* VTe2/single-layer PtSe2 contact: ML-r2SCAN+rVV10 unrelaxed work of adhesion 0.29 J/m²
* Hf(10-10)/single-layer MoSSe (S side down) contact: ML-r2SCAN+rVV10 unrelaxed work of adhesion 4.08 J/m²
* Ca2N/single-layer ZrS3 contact: ML-r2SCAN+rVV10 unrelaxed work of adhesion 3.15 J/m²
* Sb(01-12)/single-layer SnS2 contact: ML-r2SCAN+rVV10 unrelaxed work of adhesion 0.34 J/m²
* monolayer MoS2 on TaN(110): ML-r2SCAN+rVV10 unrelaxed work of adhesion 1.71 J/m²
* TiN(110)/single-layer PbI2 contact: ML-r2SCAN+rVV10 unrelaxed work of adhesion 1.61 J/m²
* VSe2/single-layer MoS2 contact: ML-r2SCAN+rVV10 unrelaxed work of adhesion 0.31 J/m²
* Pd(110)/single-layer PtS2 contact: ML-r2SCAN+rVV10 unrelaxed work of adhesion 1.86 J/m²
* AuAl2(111)/single-layer SnS2 contact: ML-r2SCAN+rVV10 unrelaxed work of adhesion 3.06 J/m²
* monolayer BiOBr on Ta2Se: ML-r2SCAN+rVV10 unrelaxed work of adhesion 0.27 J/m²
* monolayer HfSe2 on Mg(10-10): ML-r2SCAN+rVV10 unrelaxed work of adhesion 0.64 J/m²
* Ti3C2Cl2/single-layer HfS2 contact: ML-r2SCAN+rVV10 unrelaxed work of adhesion 0.24 J/m²